Estimates, from a fitted model

# ML-estimated energy gap [eV]; ML-estimated ion-clamped dielectric constant; ML-estimated highest phonon frequency ω_max [cm-1]; ML-estimated Debye θ [K]
BaC5O2N3H5Br: 3.36 3.02 3141 242
CrH9I3N3: 1.87 3.67 2569 202
HgNbBr2: 1.07 6.5 268 135
BiFe0.99Ni0.01O3: 2.26 6.4 640 306
BaAg2SnTe4 (Ama2): 0.91 9.0 189 143
Ag2S0.9Se0.1: 1.03 8.2 299 146
InSb0.45As0.55: 0.13 13.4 214 223
BiGaS9Y4: 1.99 7.0 389 292